Estimated by a model fitted to DFT

Compound  Space group  System  Theory  Remark  Result
diamond  -  Ge occupying one C site immediately neighbouring the Nb_C substitutional defect  estimated HSE06  shallow levels aren't counted  transition level below conduction band (+1/0) 1.88 eV
bixbyite In2O3  -  mobile interstitial P in the +3 charge state  ML-estimated HSE06  -  kinetic barrier to long-range diffusion 1.72 eV
diamond cubic Si  Fd-3m  interstitial Fe next to interstitial N  surrogate HSE06  shallow levels aren't counted  +1/0 ionization level above the VBM 0.55 eV
ZnS  F-43m  W atom at an interstitial site carrying total charge +2, zinc-blende  estimated r2SCAN  -  kinetic barrier to long-range diffusion 1.11 eV
monoclinic HfO2  -  Ni on Hf's site next to Sc on Hf's site  ML-predicted HSE06  -  binding energy (attraction positive) for Ni_Hf(+1) + Sc_Hf(0) → Ni_Hf–Sc_Hf(+1) 0.53 eV
B3 AlAs  -  Ga_Al substitution paired with Hf on the Al site  ML-predicted HSE06  -  binding energy with the Fermi level at the conduction band's bottom 0.03 eV
zinc-blende GaP  -  In substituting for Ga next to Se on the P sublattice  ML-predicted HSE06  -  binding energy with pair and constituents neutral 0.03 eV
zinc-blende GaAs  -  barium replacing a gallium atom next to silicon substituting for arsenic  ML-HSE06  -  binding energy with pair and constituents neutral 0.89 eV
wurtzite AlN  P63mc  1NN complex of N at an interstitial site with the Li_Al substitutional defect  surrogate HSE06  shallow levels aren't counted  location of ε(-2/-3) above the valence band edge 4.35 eV
zinc-blende InP  F-43m  carbon in place of one phosphorus atom next to sodium substituting for indium  ML-HSE06  -  binding energy, neutral complex from neutral partners 0.78 eV
θ-Al2O3  -  one Mo atom in place of a host Al atom as a nearest neighbour of Mn occupying one Al site  estimated HSE06  -  pair binding energy (Mn_Al(0) + Mo_Al(+2) → Mn_Al–Mo_Al(+2)) 0.2 eV
h-BN  P63/mmc  As_N-B_N pair  estimated HSE06  -  binding energy for all-neutral constituents 1.18 eV
germanium  -  complex of Sn substituting for Ge and a single O atom replacing Ge at nearest-neighbour separation  ML-estimated HSE06  shallow levels aren't counted  thermodynamic 0/-1 level above the valence band 0.69 eV
4H-SiC  -  substitutional Cu on the Si sublattice paired with Ga at a Si site  surrogate HSE06  -  pair binding energy at total charge -2 -0.37 eV
rock-salt MgO  -  nearest-neighbor pair of interstitial H and interstitial C  ML-HSE06  shallow levels aren't counted  +2/+1 thermodynamic level (from VBM) 2.12 eV
ZrN  -  P substituting Zr and migrating via a Zr vacancy, rock-salt  ML-estimated r2SCAN  -  migration enthalpy 3 eV
InGaZnO4  P2/m  nearest-neighbour configuration of one Ca atom in place of a host Ga atom and the O interstitial, an ordered alloy  ML-HSE06  -  pair binding energy at total charge +1 0.87 eV
quartz (SiO2)  P3221  vacant O site immediately neighbouring a single Li interstitial  ML-estimated HSE06  -  equilibrium binding energy at the valence band's top -1.63 eV
wurtzite GaN  P63mc  Mg on Ga's site next to a vacancy of N  ML-predicted HSE06  -  energy lowering upon pairing, Mg_Ga(-1) + v_N(+3) → Mg_Ga–v_N(+2) 1.63 eV
cuprite (Cu2O)  -  As substituting for Cu with Ca substituting for Cu as its nearest neighbour  surrogate HSE06  -  E_B (neutral) 0.47 eV
HfZrO4  Pc  As at a site normally held by Hf adjacent to W occupying one Zr site, an ordered alloy  estimated HSE06  -  energy gain upon As_Hf(+1) + W_Zr(+2) → As_Hf–W_Zr(+3) 0.27 eV
wurtzite ZnO  -  complex of Al on the Zn site and Ge on the Zn site  ML-predicted HSE06  shallow levels aren't counted  transition level above valence band (+2/+1) 1.97 eV
SnO  P4/nmm  C_int^0, tetragonal  ML-predicted r2SCAN  -  activation energy for migration 1.3 eV
hexagonal La2O3  -  extra Ni atom between lattice sites immediately neighbouring a single As atom replacing La  ML-estimated HSE06  -  reaction energy gain for As_La(0) + Ni_i(+1) → As_La–Ni_i(+1) 0.95 eV